Output of a DFT surrogate for materials that may not exist

crystal; symmetry; method; refractive index n
Na4MnO3; Cc, no. 9; ML-r2SCAN, of the electrons alone, at long wavelengths; 1.80